# Estimates from a network trained on simulations (not first-principles results)

With ML-HSE06, we obtain for a Mg substitutional on Te in CsNaTe (space group P4/nmm) (remark: further charges may be stable) an E(1+/0) - E_VBM of 2.0 eV.
Calculations on a Sn substitutional on In in In₂AlN₃ (space group Cmc2₁) with ML-HSE06 (remark: further charges may be stable) yield an E(1+/0) - E_VBM of 2.1 eV.
Calculations on a missing O atom in CaPbO₃ (calcium metaplumbate) (space group R3̄c) with ML-DD-RSH-CAM (remark: further charges may be stable) yield an E(1+/0) - E_VBM of 2.5 eV.
Calculations on a H interstitial in Ag₂VO₂(AsO₄) (space group P1̄) with ML-HSE06 (remark: further charges may be stable) yield an E(1+/0) - E_VBM of 1.7 eV.
With ML-r2SCAN with HSE06 band edges, we obtain for a Se substitutional on N in Ag₃NSO₃ (space group R3c) (remark: further charges may be stable) an E(1+/0) - E_VBM of 1.2 eV.
Calculations on antisite Li on the N sublattice in Li₄NH (lithium nitride hydride) (space group I4₁/a) with ML-r2SCAN with HSE06 band edges (remark: further charges may be stable) yield an E(1+/0) - E_VBM of 2.1 eV.
With ML-r2SCAN+rVV10 with HSE06 band edges, we obtain for antisite Se on the Mg sublattice in MgZnSe₂ (space group P4̄m2) (remark: further charges may be stable) an E(1+/0) - E_VBM of 0.8 eV.
With ML-HSE06, we obtain for antisite S on the Al sublattice in CuAlS₂ (copper aluminum sulfide) (space group I4̄2d) (remark: further charges may be stable) an E(1+/0) - E_VBM of 0.3 eV.